Surrogate-model predictions

sapphire (aluminum(III) oxide), defect pair of a nitrogen-on-oxygen substitution and a gallium-on-aluminum substitution (N<sub>O</sub>–Ga<sub>Al</sub>)
functional: estimated HSE
complex binding energy (energy released on pairing) for Ga<sub>Al</sub><sup>0</sup> + N<sub>O</sub><sup>+4</sup> ⇌ (Ga<sub>Al</sub>-N<sub>O</sub>)<sup>+4</sup>: 0.16 eV

monoclinic zirconium(IV) oxide, defect pair of a molybdenum-on-zirconium substitution and an indium-on-zirconium substitution (Mo<sub>Zr</sub>–In<sub>Zr</sub>)
functional: surrogate HSE
remark: shallow levels aren't counted
E(-1/-2) - E<sub>VBM</sub>: 4.7 eV

cadmium(II) telluride, defect pair of an interstitial chlorine atom and a manganese-on-cadmium substitution (Cl<sub>i</sub>–Mn<sub>Cd</sub>)
functional: estimated HSE
complex binding energy (energy released on pairing) for neutral pair from neutral constituents: 0.5 eV

zinc-blende carborundum, defect pair of a palladium-on-carbon substitution and a germanium-on-silicon substitution (Pd<sub>C</sub>–Ge<sub>Si</sub>)
functional: surrogate HSE
remark: shallow levels aren't counted
E(0/-1) - E<sub>VBM</sub>: 1.55 eV